Estimates, from a fitted model

Columns: ML-estimated thermal conductivity κ [W/(m K)]; ML-estimated highest phonon frequency [THz]; ML-estimated formation enthalpy [eV/atom]
Na2Ir0.86Ru0.14O3, 3.3 18.8 -1.45
CoGeTi, 4.3 10.0 -0.63
GeC, 536 23.1 0.12
GaTlP2Se6, 0.79 15.0 -0.38
cubic InH3 (Pm-3m), 12 58.9 0.34
BaTm2O4, 2.3 18.1 -3.70
Er2Y2Yb2Si6S21, 1.5 17.9 -1.53
ScCuTe2, 2.0 6.83 -0.92
Rb3Ho3ZrSe8, 0.8 7.42 -1.86
Li0.8Ag0.2InS2, 2.1 11.5 -0.97
rhombohedral La2BaGeS6 (R3), 1.0 11.9 -1.91
Al0.995Mo0.005O2, 20 26.5 -2.82
Zn2C, 14 13.1 0.15
MgRb2GeTe4, 0.68 8.24 -0.83
tetragonal AgNd2LiS4 (I-42d), 1.2 10.3 -1.80
Ru3Ga3Sb4, 5.9 8.24 -0.31
Cs2KFeCl6, 1.0 8.91 -1.87
Sc2Si4H4O13, 4.8 65.8 -2.80
FeSrSb, 2.6 6.66 -0.59
Ga0.96Fe0.04BiO3, 2.2 22.0 -1.68
Pr2GeTeO4, 2.1 20.5 -2.78
tetragonal ScAgTe2 (I-42d), 1.1 6.38 -0.90
ZrNF, 6.5 20.3 -2.80
ZnO0.99S0.01, 30 16.7 -1.82